Machine-learning estimates, not calculations

With ML-r2SCAN meta-GGA, we obtain for vanadium migration by the interstitial mechanism in SnO [P4/nmm] (tetragonal, charge +5) a migration barrier of 1.14 eV.